Machine-learning estimates, not calculations

surrogate HSE06 predicts that a complex of a Cu interstitial and a F interstitial in m-HfO2 has a binding energy (positive if they attract) (Fermi level at the host's own trapped hole's level) of -0.32 eV.
ML-estimated HSE06 gives a Fe_Al substitution paired with Sc substituting for Al in wurtzite AlN (remark: shallow levels aren't counted) a depth of the +1/0 level below the CBM of 5.11 eV.
ML-r2SCAN gives diffusing H interstitials in charge state +1 in In2O3 in Ia-3 (bixbyite) a rate-limiting migration barrier of 0.94 eV.
ML-estimated r2SCAN predicts that W atom at an interstitial site [+3] in bulk 2H-MoS2 has a migration enthalpy of 1.47 eV.